Ba2ZrGa2Ge3O13 (#2) / ML-DFT-r2SCAN / electron effective mass: 0.5 m_e
Ta2Te2O11 (#14) / ML-DFT-r2SCAN / electron effective mass: 0.7 m_e